However they are worded, all statements below give machine-learned estimates of the named method's results, not calculations or measurements. Some random noise has been added.

Using surrogate r2SCAN, we find that the separation energy per unit area (after relaxation, impurity kept on the side that minimizes the energy) for an interface holding Al at 0.67 monolayer coverage between Pt3Sn(111) and O-terminated PdCoO2(0001) (remark: not checked against measurements) is 3.77 J/m2.
System: a vacant site bordered by four N in substitutional positions in diamond cubic elemental silicon (Fd-3m) with the Zr interstitial attached (remark: all defects neutral); functional: surrogate HSE06; binding energy of the added interstitial: 1.2 eV.
Our surrogate r²SCAN+rVV10 estimate of the work of separation for the Au(111)/Re-terminated ReB2(0001) interface after the addition of 3.9e14 atoms/cm² of B (remark: this method has passed no lab check, and failed one on pairs that react) is 3.18 J/m2.
For a system consisting of the P-Co pair (P_O–Co_i) in bixbyite In2O3 (Ia-3), the surrogate HSE06 E_bind (positive means attraction) for neutral pair from neutral constituents is 1.8 eV.
For Ag on the Si site adjacent to a Si vacancy defect in alpha-quartz silica (P3_221), the binding energy Eb (neutral defects, energy released on pairing) at the surrogate HSE06 level of theory is 3.0 eV.
Within surrogate r2SCAN, the minimum segregation energy (interface minus semiconductor interior, at the most favourable site) for substitutional C at the boundary between Si(110) and a film of PdSn4 (remark: an idealized interface) comes to -1.0 eV.
The best-site segregation energy obtained with surrogate r2SCAN for NiSi (MnP type) on SiGe(110) with an extra Cu atom between lattice sites at the interface (remark: an idealized interface) is about -1.2 eV.
Modelling a defect pair in ML MoSe2 with an adsorbed Ta atom next to a single Ta adatom with surrogate HSE06, one finds that the pair dissociation energy (energy needed to split the neutral pair into isolated neutral defects) is about 2.5 eV.
Based on surrogate r2SCAN, the interfacial dopant segregation energy for one B atom in an interstitial position at the Y3Si5 (AlB2 type with ordered vacancies)/Ge(100) interface (remark: an idealized interface) is estimated at -4.2 eV.
For the stepwise interstitial binding energy of Ni at an interstitial site attached to a vacancy decorated with one N on adjacent substitutional sites in diamond cubic Si (remark: all defects neutral), surrogate HSE06 yields about 3.0 eV.
For a system consisting of an interstitial Ru atom located at the Si(100)/Yb boundary (remark: an idealized interface), the surrogate r2SCAN segregation energy (dopant energy at the best interface site minus that inside the semiconductor) is -1.8 eV.
Density functional theory with surrogate HSE06 puts the pairing energy for neutral pair from neutral constituents (positive if bound) for the (Re_Si–Cr_i) defect complex in sinoite (Si2N2O) at about 6.29 eV.
Applied to substitutional Te on the Se site with the Na adatom as its nearest neighbour in ML MoSe2, surrogate HSE06 gives the neutral-pair binding energy as 0.3 eV.
Note that the surrogate HSE06 pairing energy (neutral pair from neutral constituents, energy released on pairing) for F on C's site next to W on Si's site in 3C-SiC (F-43m) is 2.2 eV.
As for the v_{O}-Bᵢ associate in ZnGaInO₄ (P2/m, #10, an ordered alloy), the pairing energy for neutral pair from neutral constituents (> 0 is attractive) with surrogate HSE06 comes out at about 1.1 eV.
The surrogate r2SCAN functional places the segregation energy (final minus initial energy as the dopant leaves the semiconductor interior for the best interface site) for the In_Si substitutional defect sitting between the Ta2B film and the Si(111) surface (remark: an idealized interface) at about -0.9 eV.
The surrogate r2SCAN prediction for the work of separation of Sn(100) on HfN(001) with 6.2e14 Cl atoms per square centimetre where the two meet (remark: not checked against measurements) is about 0.1 J/m2.
